# Surrogate-model predictions for possibly hypothetical materials (not calculations)

When I-42d CuAlS2(110) on Pnma BaI2(100), fit 2 is calculated with ML-r2SCAN+rVV10 with HSE06 band edges, the valence-band edge of CuAlS2 above that of BaI2 is 0.9 eV. When cubic LaP (100) covered by cubic Na2O (110) is calculated with ML-r2SCAN+rVV10 with HSE06 band edges, the valence-band edge of Na2O above that of LaP is -2.8 eV. When trigonal Pd3P2S8 (0001) covered by trigonal MgBr2 (0001) is calculated with ML-r2SCAN+rVV10 with HSE06 band edges, the valence-band edge of MgBr2 above that of Pd3P2S8 is -0.8 eV. When Fm-3m LiF(100) on F-43m SiC(100), fit 2 is calculated with ML-r2SCAN+rVV10 with HSE06 band edges, the valence-band edge of LiF above that of SiC is -5.5 eV. When R-3m TlBiS2(0001) on F-43m ZnTe(110) is calculated with ML-r2SCAN+rVV10 with HSE06 band edges, the valence-band edge of TlBiS2 above that of ZnTe is 0.9 eV. When cubic Mg2Si (110) covered by trigonal Ge2Sb2Te5 (0001) is calculated with ML-r2SCAN+rVV10 with HSE06 band edges, the valence-band edge of Ge2Sb2Te5 above that of Mg2Si is 0.0 eV. When tetragonal CuInSe2 (110) covered by tetragonal CaWO4 (101), fit 2 is calculated with ML-r2SCAN+rVV10 with HSE06 band edges, the valence-band edge of CaWO4 above that of CuInSe2 is -3.0 eV. We ran ML-r2SCAN+rVV10 with HSE06 band edges on tetragonal Ga2Te5 (101) covered by rhombohedral Al2O3 (0001) and found that its valence-band edge of Al2O3 above that of Ga2Te5 is -2.4 eV. When R-3m BaSiF6(10-10) on R-3m RbSmO2(10-11) is calculated with ML-r2SCAN+rVV10 with HSE06 band edges (remark: 4f levels left out), the valence-band edge of BaSiF6 above that of RbSmO2 is -4.8 eV. When orthorhombic RuSb2 (010) covered by trigonal ThCu2P2 (0001), fit 2 is calculated with ML-r2SCAN+rVV10 with HSE06 band edges, the valence-band edge of ThCu2P2 above that of RuSb2 is 0.4 eV. When cubic SnTe (100) covered by trigonal BaMg2As2 (0001) is calculated with ML-r2SCAN+rVV10 with HSE06 band edges, the valence-band edge of BaMg2As2 above that of SnTe is -0.8 eV. We ran ML-r2SCAN+rVV10 with HSE06 band edges on orthorhombic BaZnF4 (010) covered by orthorhombic CsPbBr3 (010) and found that its valence-band edge of CsPbBr3 above that of BaZnF4 is 3.8 eV. We ran ML-r2SCAN+rVV10 with HSE06 band edges on rhombohedral AlF3 (10-14) covered by cubic ScN (100), fit 3 and found that its valence-band edge of ScN above that of AlF3 is 6.5 eV. When rhombohedral GeSb2Te4 (0001) covered by cubic Li2Se (111) is calculated with ML-r2SCAN+rVV10 with HSE06 band edges, the valence-band edge of Li2Se above that of GeSb2Te4 is -0.4 eV. When P-3m1 CaMg2N2(0001) on P41212 SiO2(100) is calculated with ML-r2SCAN+rVV10 with HSE06 band edges, the valence-band edge of CaMg2N2 above that of SiO2 is 3.5 eV. We ran ML-r2SCAN+rVV10 with HSE06 band edges on tetragonal Li2CN2 (101) covered by cubic Cs2PbCl6 (110) and found that its valence-band edge of Cs2PbCl6 above that of Li2CN2 is -1.8 eV.